Estimates, from a fitted model

ML-estimated room-temperature thermal conductivity [W/(cm K)]:
Gd2Er2Sc2Si6O21: 0.0335
Rb6Ag3RhI9Br3: 0.00322
CoYLi2F8: 0.0222
CrSiSe3: 0.0196
Li2YGaF8: 0.0301
RbNi2Cl5: 0.0140
cubic Ca2.958Mg0.194Mn0.003Al1.746Si3Fe0.099O12 [#230]: 0.067
ZnCd2Sb2: 0.0116
Zr2Yb2O7: 0.0251
Ba0.84Sr0.16F2: 0.0316
Bi2Ni2Ba2S: 0.054
IF3: 0.0114
KSrF3: 0.0316
Tm0.384Nd0.576Te: 0.103
MgFeO2: 0.080
In0.1Ga0.9P: 0.239